ML-DFT (r2SCAN) gives Zr85P10Ni5 glass (remark: a learned potential made the glass; the modulus is about 15% above a fully relaxed glass's) a Young's modulus of elasticity of 82 GPa.